Estimated by a model fitted to DFT

When Zr-site Ti neighboring Zr-site Ga in HfZrO4 (Pc) (modeled as an ordered alloy) is calculated with estimated hybrid DFT (HSE06), the binding energy E_b (energy released on pairing) for E_F at midgap is 0.19 eV.